- Cr₅NaSe₈ in C2/m, no. 12: ML-r²SCAN static dielectric constant 19.6